Estimates, from a fitted model

ML-estimated band gap E_g [electron volts]:
Co0.58Ni0.42TiO3 2.24
Cs2Ir2FeSe6 0.81
CaRb2Nb0.8In1.2Se11 1.61
Fe3AlO6 2.25
Zn1.06Cu2.07Si0.097Ge0.86As0.003Se4 1.43
GaFe2As3O12 2.69
ZnCu1.92Ag0.08SiS4 3.05
K2Mn(AsS3)2 (P-3) 1.92